Estimates, from a fitted model

For each compound: ML-estimated room-temperature thermal conductivity [W/(m K)]; ML-estimated formation enthalpy [eV/atom]; ML-estimated θ_D [kelvin]; ML-estimated volume per atom V₀ [Å³ per atom]; ML-estimated shear modulus μ [GPa]
CdSi0.4Sn0.6P2: 4.4 -0.23 310 23.3 34.5
AgCdSb: 13 -0.06 170 23.0 17.4
Zn0.84Be0.04Mg0.12Se0.99S0.01: 3.7 -0.93 270 22.8 27.2
Ia-3 Ho1.99Ni0.01O3: 9 -3.91 390 14.80 68
YAg2F5: 1.0 -2.74 240 14.24 17.6
Cs0.61Rb0.39PbI3: 0.24 -1.05 100 44.8 6.4
Br7CsNb3O: 0.80 -1.51 160 27.0 14.0
Te0.99S0.01: 1.8 -0.02 150 34.1 16.3
Mn2CdPbS6: 1.1 -0.64 250 21.3 24.9
Ag2BaSiSe4: 0.47 -0.90 180 25.8 15.9
C0.92S0.08: 47 0.10 690 9.92 58
Sr0.999La0.001F2.001: 7.6 -4.23 380 16.31 35.0
Mo3Se2S4: 36 -0.92 290 18.52 38.3
ErSr4B3Se10: 0.77 -1.39 210 25.5 17.9
Mn3Ga2: 9 -0.19 390 14.02 61
CrOF: 8 -2.65 560 10.75 73